# Approximate values from a learned model for materials that may not exist (not calculations)

[ML-r2SCAN+rVV10] CuZn(110) on top of HfSiO4(101) (remark: this method failed a lab check): separation work = 1.11 J m-2
[ML-r2SCAN+rVV10] Cd(0001) on top of LaPO4(010) (remark: this method failed a lab check): separation work = 0.40 J m-2
[ML-r2SCAN+rVV10] Ni(111) on top of Na2O(111) (remark: this method failed a lab check): separation work = 0.62 J m-2
[ML-r2SCAN+rVV10] RuAl(110) on top of WO2(111) (remark: this method failed a lab check): separation work = 2.19 J m-2
[ML-r2SCAN+rVV10] Co(0001) on top of Mo-terminated MoC(0001) (remark: this method failed a lab check): separation work = 4.88 J m-2
[ML-r2SCAN+rVV10] Al3Sc(111) on top of NbSi2(0001) (remark: this method failed a lab check): separation work = 3.11 J m-2
[ML-r2SCAN+rVV10] Tl(0001) on top of WO3(001) (remark: this method failed a lab check): separation work = 0.70 J m-2
[ML-r2SCAN+rVV10] CoAl(110) on top of VC(110) (remark: this method failed a lab check): separation work = 4.29 J m-2